Estimated by a model fitted to DFT

wurtzite GaN in P63mc, F_N-Sn_Ga pair
functional: ML-estimated HSE06
pair binding energy (F_N(+2) + Sn_Ga(+1) → F_N–Sn_Ga(+3)): -1.38 eV

hexagonal BN, Mg in place of one B atom next to a vacancy on the B site
functional: surrogate HSE06
remark: shallow levels aren't counted
0/-1 thermodynamic level below the CBM: 3.27 eV

4H-SiC, pair made of a vacancy on the silicon sublattice and interstitial vanadium
functional: ML-HSE
pairing energy (positive means attraction) for neutral pair from neutral constituents: 5.83 eV

ZrO2 in P21/c, substitutional B on the Zr sublattice diffusing with a Zr vacancy carrying total charge -5, monoclinic
functional: estimated r2SCAN
activation energy for migration: 2.37 eV

hexagonal La2O3 in P-3m1, Ga substituting for La next to the Cl interstitial
functional: estimated HSE06
fixed-charge binding energy (q = +1): 0.64 eV

polar orthorhombic HfO2, Ba_Hf-Zr_Hf pair
functional: ML-predicted HSE06
binding energy for Ba_Hf(-2) + Zr_Hf(0) → Ba_Hf–Zr_Hf(-2): 0.04 eV

wurtzite ZnO, Ta-on-Zn substitution in the first coordination shell of Al substituting for Zn
functional: ML-predicted HSE06
binding energy (positive if they attract) (Fermi level at the conduction band's bottom): -0.5 eV

diamond (C), complex of F occupying one C site and Si occupying one C site at nearest-neighbour separation
functional: ML-HSE06
remark: shallow levels aren't counted
+2/+1 ionization level above the VBM: 0.89 eV

c-In2O3, substitutional Te on the O site next to Zn on the In sublattice
functional: surrogate HSE06
remark: shallow levels aren't counted
transition level above valence band (+1/-1): 1.89 eV

diamond cubic Si in Fd-3m, extra Cr atom between lattice sites and interstitial Na on neighbouring sites
functional: ML-HSE06
binding energy, neutral complex from neutral partners: 0.3 eV

β-Si3N4, Ca_Si-Zn_Si complex
functional: estimated HSE06
remark: shallow levels aren't counted
-2/-3 level, VBM-referenced: 2.4 eV

2H-AlN, Zn occupying one Al site with interstitial N as its nearest neighbour
functional: estimated HSE06
charge-conserving binding energy for Zn_Al(-1) + N_i(+1) → Zn_Al–N_i(0): 1.08 eV

germanium, Zn substituting for Ge and a single O interstitial on neighbouring sites
functional: ML-predicted HSE06
defect-pair binding energy for Zn_Ge(-2) + O_i(0) → Zn_Ge–O_i(-2): 0.03 eV

corundum (Al2O3), nearest-neighbor pair of Hf at an Al site and a Be_Al substitution
functional: estimated HSE06
binding energy, neutral complex from neutral partners: 6.43 eV

Hf0.5Zr0.5O2 in hafnia's polar orthorhombic form, with Hf and Zr in alternate (001) planes, Li_Zr substitution next to a Si atom occupying a Hf site
functional: ML-HSE06
binding energy (positive if they attract) (Li_Zr(-3) + Si_Hf(0) → Li_Zr–Si_Hf(-3)): 0.75 eV

SiO2 in P3221, interstitial C diffusion, α-quartz, charge -2
functional: surrogate r2SCAN
energy barrier for diffusion (excluding formation): 1.99 eV

zinc-blende AlAs, -2 state of the Si interstitial
functional: ML-estimated r2SCAN
energy barrier for diffusion (excluding formation): 1.09 eV

2H-MoS2, complex of a N atom occupying a S site and P replacing a Mo atom
functional: surrogate HSE06
pair binding energy at total charge 0: 0.43 eV

GaP, N in interstitial configuration with charge +1, zinc-blende
functional: estimated r2SCAN
migration barrier: 1.43 eV